These notes report only estimates from a machine-learned model of what the named methods would give, not calculations or measurements. Some random noise has been added.

With ML-predicted r2SCAN, the work of adhesion (energy per area to part the interface into relaxed surfaces, leaving the impurity where the energy is lower) for the NiAl(110)/MgF2(100) (rutile structure) junction incorporating F at 3.6 atoms per nm² (remark: not checked against measurements) is 0.7 J/m2.
In the ML-predicted r2SCAN description of TiN(001) on Hf-ended orthorhombic perovskite-type SrHfO3(101) with H impurities at 4.5e14 cm⁻² where the two meet (remark: not checked against measurements), the relaxed work of separation (impurity left on the energetically preferred surface) is about 1.16 J/m2.
The ML-predicted r2SCAN+rVV10 data give the relaxed work of separation (cost per unit area of detaching the film, with the impurity on the more favourable face) for In2O3(110) (bixbyite structure) covered first with an amount of O equivalent to 1/4 ML and then with Rh(001) (remark: this method failed a lab check: a work of adhesion's change between two substrates) as 1.4 J/m².
Within the ML-predicted r2SCAN+rVV10 approximation, the relaxed separation work (lower of the values for leaving the impurity on the film or on the substrate) for Au(001) on LiTaO3(10-10) (lithium niobate structure) with B at a dose of 5.7e14 cm^-2 trapped beneath the film (remark: this method failed a lab check: a work of adhesion's change between two substrates) takes the value 1.0 J/m².
ML-predicted r2SCAN+rVV10 work of separation for NiAl(110) on FeSi-type CoSi(001) with a sheet density of 1.1e15 S atoms per cm² between them (remark: this method has passed no lab check, and failed one on pairs that react): 1.27 J/m².
Going by ML-predicted r2SCAN, the work of separation after relaxation for an overlayer of Sb(0001) on delafossite-type PdCoO2(01-12) with an amount of Cl equivalent to 0.88 ML at the buried interface (remark: not checked against measurements) should be 0.6 J/m2.
If you need the relaxed separation work for an overlayer of Os(0001) on C54-type TiSi2(010) with 6.2 Mn atoms per square nanometre at the buried interface (remark: this method has passed no lab check, and failed one on pairs that react), ML-predicted r2SCAN+rVV10 gives 5.41 J/m².
The relaxed separation energy per unit area obtained with ML-predicted r2SCAN+rVV10 for Ru(0001) on Si-ended La2SiO5(010) (X1 oxyorthosilicate structure) with 11.3 C atoms per square nanometre where the two meet (remark: this method failed a lab check: a work of adhesion's change between two substrates) is about 1.2 J/m².
Based on ML-predicted r2SCAN+rVV10, the relaxed work of separation for the Cd(0001)/B-ended aluminium diboride-type NbB2(0001) interface with C at 0.43 monolayer coverage (remark: this method has passed no lab check, and failed one on pairs that react) is estimated at 0.8 J/m².
ML-predicted r2SCAN predicts the interfacial work of separation (both surfaces relaxed, impurity retained by the one that binds it more strongly) for Co(0001) on Al-ended V2AlC(0001) (211 MAX structure) with an amount of Cl equivalent to 3/4 ML where the two meet (remark: not checked against measurements) to be 1.78 J/m2.
The predicted relaxed interfacial work of separation for a film of Cd(0001) on matlockite-type LaOBr(001) with 2.3e14 Cl atoms per square centimetre at the interface (remark: not checked against measurements), using ML-predicted r2SCAN, is about 0.3 J/m2.
With the ML-predicted r2SCAN+rVV10 functional, the work of separation (relaxed, with the impurity staying on whichever surface gives the lower energy) for the Nb(110)/LaOCl(001) (matlockite structure) interface with a sheet density of 1.2e15 Cr atoms per cm² (remark: this method failed a lab check: a work of adhesion's change between two substrates) works out to 1.13 J/m².
The separation energy per unit area (after relaxation, impurity kept on the side that minimizes the energy) that ML-predicted r2SCAN assigns to Al(001)/rock salt-type MgO(001) with an amount of N equivalent to 1/3 ML between film and substrate (remark: not checked against measurements) is about 0.7 J/m2.
Estimated relaxed work of adhesion for the CoAl(110)/TaN(11-20) (ε-TaN structure) junction incorporating B at a dose of 3.8e14 cm^-2 (remark: this method has passed no lab check, and failed one on pairs that react) (ML-predicted r2SCAN+rVV10): 2.29 J/m2.
Result for Cu(111) on NiGe(111) (MnP structure) with Zr at 7.4 atoms per nm² where the two meet (remark: not checked against measurements), ML-predicted r2SCAN level, relaxed interfacial work of separation: about 2.6 J/m2.
The relaxed separation work (lower of the values for leaving the impurity on the film or on the substrate) obtained with ML-predicted r2SCAN+rVV10 for a layer of Sb(0001) on a substrate of fluorite-type CoSi2(110) with H at an areal density of 6.7 nm^-2 sandwiched between them (remark: this method has passed no lab check, and failed one on pairs that react) is 0.9 J/m2.
System: the CuPd(110)/rock salt-type VN(001) interface after the addition of 11.9 atoms of O per square nanometre (remark: this method has passed no lab check, and failed one on pairs that react); functional: ML-predicted r2SCAN+rVV10; relaxed separation energy per unit area: 0.9 J/m².
For Pd(111) in contact with sinoite-type Si2N2O(110) across an interface containing 9.9e14 atoms/cm² of O (remark: this method failed its lab check), the ML-predicted r2SCAN+rVV10 impurity-modified work of separation is 1.9 J/m².
